Estimates, from a fitted model

The ML-estimated longitudinal sound velocity of TeNbAs is close to 5.3 km/s.